Approximate values from a learned model for possibly hypothetical materials.

* Ag₂GeS₃ [P2₁2₁2₁]: ML-G0W0 with spin-orbit coupling predicted band gap E_g 1.77 eV
* RhScSr₂O₆ [P2₁/c]: ML-hybrid DFT (HSE06) predicted band gap E_g 0.40 eV
* Gd2Ag2SnICl11 [P-1]: ML-GW (G0W0@r2SCAN) predicted band gap E_g 3.20 eV
* Hf₄TiO₂C₄ [P1̄]: ML-hybrid DFT (HSE06) predicted band gap E_g 0.06 eV